Formula; Symmetry; Theory; Static dielectric constant ε_0
Nd2O2(O2); C2/m; ML-r2SCAN meta-GGA; 13.2
YAu2(SO4)4; C2/m; ML-r2SCAN and HSE06; 6.9
Ca2SiO4; Pbam; ML-r2SCAN meta-GGA; 15.3
AgLiIn2Te4; I-4; ML-r2SCAN and r2SCAN+rVV10; 10.2
FeTe2O5; Pbcn; ML-r2SCAN+U, with HSE06's ε∞; 14.6
K3Si7P14; Pbcm; ML-r2SCAN and r2SCAN+rVV10; 9.2
BeB2O4; Cc; ML-r2SCANh; 6.37
MnGa14AlO24; P1; ML-r2SCAN meta-GGA; 11.8
Er2OSe2; P21/c; ML-r2SCAN meta-GGA; 17.3
ordered Mg0.5Hg0.5As2; Fmm2; ML-r2SCAN and r2SCAN+rVV10; 16.3
RbMnBr3; P63cm; ML-r2SCAN+U and HSE06; 8.7
Pb6SiO8; C222; ML-r2SCAN meta-GGA; 18.4
H6W9S20O10; R3; ML-r2SCAN meta-GGA; 7.1
CsLaSO4; P21/c; ML-r2SCAN meta-GGA; 11.3
FeCo4GaSe8; F-43m; ML-r2SCAN meta-GGA; 17.1
C6H5O3PSn; Cc; ML-r2SCAN meta-GGA; 5.09